Machine-learning estimates, not calculations

NiSi, Cu_Si–V_Si pair, orthorhombic
functional: ML-predicted r2SCAN
activation energy for migration: 1.62 eV

monoclinic ZrO2, Re substituting for Zr beside N replacing an O atom
functional: ML-estimated HSE06
stabilization energy of the pair in N_O(+4) + Re_Zr(+3) → N_O–Re_Zr(+7): -1.88 eV